According to ML-r2SCAN meta-GGA, Li2Hf(OH)6 (P21/c) has an electronic contribution to the polarizability of 11.2 Å³ per formula unit.
At the ML-r²SCAN shifted to the HSE06 gap level, YAl3N4 (Pm-3m) shows an E_onset (direct absorption, α = 1/μm) of 3.36 eV.
At the ML-r2SCAN meta-GGA level, Lu9Al3O2 (P-3m1) shows a C11 of 153 GPa.
According to ML-r2SCAN meta-GGA, Ti3Ni6Al2 (Im-3m) has a spin polarization at the Fermi level of 18 %.
At the ML-r²SCAN+rVV10 level, AlS3 (Imm2) shows a cell volume per atom of 22.9 Å3/atom.
At the ML-r2SCAN meta-GGA level, SrCuCoIn (Pm) shows a reflectivity at the dip wavelength of 46.2 %.
According to ML-r2SCAN meta-GGA, Sc4Sn3 (I-43d) has a ρλ of 145 ×10⁻¹⁶ Ω m².
At the ML-r²SCAN+U and HSE06 level, RbBiF4 (Pbcm) shows an electronic contribution to the polarizability of 8.4 Å³ per formula unit.
According to ML-r2SCAN meta-GGA, Ba3Sr16Ca3PtAu3 (Amm2) has a longitudinal acoustic velocity of 2.63 km s⁻¹.
At the ML-r²SCAN+rVV10 level, CsBaPSe4 (Pnma) (for T = 300 K) shows a wavenumber below which vibrational modes carry 50% of the heat current of 24.0 cm^-1.
At the ML-r2SCAN meta-GGA level, LaAu3C3 (P21/c) shows a TD derived from the average phonon frequency of 636 K.
According to ML-r2SCAN meta-GGA, TbNbO4 (C2/c) (for T = 300 K) has a κL of 4.8 W/(m K).
According to ML-r²SCAN+rVV10, AcDy2YSe6 (Pnma) has an electron effective mass for density of states calculations of 0.63 mₑ.
According to ML-r2SCAN meta-GGA, KO3 (Ima2) has an E_ZPE of 60.0 meV/atom.
According to ML-r2SCAN meta-GGA, BaMg2Ga2N4 (Cm) has an electronic contribution to the polarizability of 17.7 Å³ per formula unit.
At the ML-r2SCAN meta-GGA level, TlInPd2S7 (P1) shows a mh* (DOS) of 2.42 mₑ.
According to ML-r2SCAN meta-GGA, Pd4Co5In (P-1) has an unscreened plasma energy (minimum over polarisation directions) of 4.79 eV.
According to ML-r2SCAN meta-GGA, Ca2HoBiMn4O12 (Pm) (remark: 4f moments left out) has an energy of the lowest non-ferromagnetic order relative to the ferromagnetic state of 12 meV per magnetic atom.
At the ML-r²SCAN+U level, AgFe(SO4)2 (C2/m) shows a mean-field ordering temperature of 29 K.
According to ML-r²SCAN shifted to the HSE06 gap, RbK2Mg2F7 (I4/mmm) has a long-wavelength refractive index of 1.410.
According to ML-r²SCAN+rVV10, Nb(110) deposited on NbC(110) (remark: this method failed a lab check) has an equilibrium contact angle of 19 degrees.
According to ML-DFT (PBEsol), LiGaMgWN4 (Pc) has a Young modulus of 149 GPa.
According to ML-r2SCAN meta-GGA, Sr5CaSn3Bi10 (C2/m) has a vibrational contribution to the free energy at 100 K of 1.7 meV/atom.
At the ML-r2SCAN meta-GGA level, SmWPd (P63/mmc) shows a ρ × λ (best axis) of 11.4 ×10⁻¹⁶ Ω m².